Surrogate-model predictions

| Formula | Method | Remark | Result |
|---|---|---|---|
| film of CsCl-type TiRe(100) on cubic NbO(100) | ML-estimated r²SCAN+rVV10 | - | ideal work of separation (W_sep) 7.01 J/m^2 |
| K(110)/C49-type HfSi₂(111) interface | ML-estimated r²SCAN+rVV10 | this method has passed no lab check, and failed one on pairs that react | separation work 1.11 J/m^2 |
| film of monoclinic Ta₂Te₃(201̄) on trigonal CaSb₂O₆(101̄1) | ML-estimated r²SCAN+rVV10 | this method failed a lab check: work of separation | ideal work of separation (W_sep) 0.32 J/m^2 |
| film of cubic ZrRu(100) on trigonal Rb₂PtC₂(101̄0) | ML-estimated r²SCAN+rVV10 | this method failed a lab check: work of separation | ideal work of separation (W_sep) 0.59 J/m^2 |
| film of hexagonal Ru(0001) on rhombohedral NaN₃(112̄0) | ML-estimated r²SCAN+rVV10 | this method failed a lab check: work of separation | ideal work of separation (W_sep) 0.69 J/m^2 |
| I-43m Pd16S7(110) on Fm-3m HgPo(110) | ML-estimated r²SCAN+rVV10 | - | ideal work of separation (W_sep) 2.11 J/m^2 |
| film of orthorhombic Nb₃B₄(101) on SiO₂(001) [I4̄2d] | ML-estimated r²SCAN+rVV10 | this method failed a lab check: work of separation | ideal work of separation (W_sep) 2.18 J/m^2 |
| film of cubic Yb(110) on cubic CuCl(110) | ML-estimated r²SCAN+rVV10 | this method failed a lab check: work of separation | ideal work of separation (W_sep) 2.19 J/m^2 |
| film of hexagonal YB₂(101̄1) on cubic RhSi(110) | ML-estimated r²SCAN+rVV10 | - | ideal work of separation (W_sep) 2.98 J/m^2 |
| film of low-pressure Mg₃BN₃(101̄0) on zinc-blende BN(110) | ML-estimated r²SCAN+rVV10 | - | ideal work of separation (W_sep) 1.24 J/m^2 |
| film of hexagonal NbN(101̄1) on orthorhombic Cu₂SnTe₃(121) | ML-estimated r²SCAN+rVV10 | - | ideal work of separation (W_sep) 2.3 J/m^2 |
| film of TiSi₂(010) [Fddd] on C15 PrPt₂(111) | ML-estimated r²SCAN+rVV10 | - | ideal work of separation (W_sep) 3.2 J/m^2 |
| film of orthorhombic InS(100) on cubic Si(100) | ML-estimated r²SCAN+rVV10 | - | ideal work of separation (W_sep) 1.63 J/m^2 |
| R-3m Bi(0001) on F-43m ZnSe(110) | ML-estimated r²SCAN+rVV10 | this method failed a lab check: work of separation | ideal work of separation (W_sep) 0.35 J/m^2 |
| film of cubic LaSn₃(110) on face-centered cubic Al(111) | ML-estimated r²SCAN+rVV10 | - | ideal work of separation (W_sep) 1.25 J/m^2 |
| film of half-Heusler NbFeSb(110) on tetragonal LaCuOSe(100) | ML-estimated r²SCAN+rVV10 | - | ideal work of separation (W_sep) 1.58 J/m^2 |